According to ML-HSE06 + spin-orbit coupling, In0.75Ga0.25As0.5P0.5/In0.375Al0.625As0.75P0.25 on CdTe(001) (remark: this method failed a lab check) has a ΔEc (second layer relative to the first layer) of 0.57 eV.
According to ML-r2SCAN+rVV10, a (110)-oriented In2LuP3Te surface (I-42d, No. 122) has a surface energy per unit area of 0.72 J m-2.
At the ML-r2SCAN+rVV10 level, amorphous Al4Sb11Te85 (remark: a learned potential made the glass) shows a mass per unit volume of 5.69 g/cc.
According to ML-DFT (r2SCAN), Ag4Au3Be12Cu3Pd2 (P4/nmm, No. 129) has a modulus of rigidity of 54 GPa.
At the ML-hybrid DFT (HSE06) level, a (001)-oriented CoHf2IrSb2 surface (C2/c, No. 15) (from the bulk band edges) shows a valence band maximum below the vacuum level of 4.36 eV.
According to an ML model of the study of adsorption in HSE06 (starting from r2SCAN's structures), a (110)-oriented BaCd4Na2 surface (I4/mmm, No. 139) has a HSE06 adsorption energy of O of -0.35 eV.
At the ML-DFT (r2SCAN) level, As2CrSnSr (P4/nmm, No. 129) shows an enthalpy of formation of -0.62 eV atom⁻¹.
According to ML-r2SCAN+rVV10, Cu2Se3O10 (2L) (remark: this method failed a lab check) has an interlayer separation energy of 0.394 J m-2.